| crystal | space group | method | average electron effective mass [mₑ] |
|---|---|---|---|
| HgNa2SiO4 | P3112 | ML-r2SCAN | 0.58 |
| KAsP2O7 | P21/c | ML-r2SCAN | 3.3 |
| C14H26MnO20S2 | P-1 | ML-r²SCAN+U+rVV10 | 5.3 |
| AgCdMgRbSe2S | P1 | ML-r²SCAN+rVV10 | 0.262 |
| CoLi3H6 | C2/m | ML-r2SCAN | 0.81 |
| K3PO3S | R3c | ML-r2SCAN | 0.48 |
| Pt3Pd3Mn2S16 | P1 | ML-r²SCAN+rVV10 | 1.12 |
| TaLa2KO6 | C2/m | ML-r2SCAN | 2.15 |
| CuV2P3O11 | C2/c | ML-r²SCAN+U | 12.4 |
| SnCaS2 | R-3m | ML-r²SCAN+rVV10 | 0.36 |
| MnBaS2 | Cmcm | ML-r²SCAN+rVV10 | 0.67 |
| Ru11PdO48 | P21212 | ML-r2SCAN | 11.0 |
| InSI | Pnma | ML-r²SCAN+rVV10 | 0.35 |
| ZnGeTe2 | R3m | ML-r²SCAN+rVV10 | 0.29 |
| CdCs4HBr3Cl2 | P2/m | ML-r²SCAN+rVV10 | 0.68 |
| LiYbW2O8 | P2/c | ML-r2SCAN | 44 |
| WCa2Na3O6 | C2/m | ML-r²SCAN+U | 5.0 |
| C10H12O14Y2 | P2221 | ML-r2SCAN | 7.0 |
| GaYF6 | Fm-3m | ML-r²SCAN+U | 0.58 |
| CdSe | F-43m | ML-r2SCAN | 0.097 |
| Rb17FrSb7H11 | Pmma | ML-r²SCAN+rVV10 | 0.57 |
| NaCaN3H6 | P21/c | ML-r2SCAN | 0.50 |
| C11H14BrN3O3Se | P-1 | ML-r²SCAN+rVV10 | 6.3 |
| cubic elpasolite InKCs2Cl6 | - | ML-r²SCAN+rVV10 | 0.56 |
| MgCeBa3S6 | R-3c | ML-r²SCAN+rVV10 | 32 |
| Re5La3O22 | R-3 | ML-r2SCAN | 6.0 |
| Rb2SeTe3O12 | R-3m | ML-r2SCAN | 0.44 |
| Li2SnTeO6 | R3 | ML-r2SCAN | 0.46 |
| TiGe3O8 | P21/c | ML-r2SCAN | 1.76 |
| PaRb5O5 | C2/m | ML-r2SCAN | 0.58 |
| BaAl2PbO6 | C2/c | ML-r2SCAN | 0.57 |
| Cd2Mg6SeS7 | P-4m2 | ML-r2SCAN | 0.271 |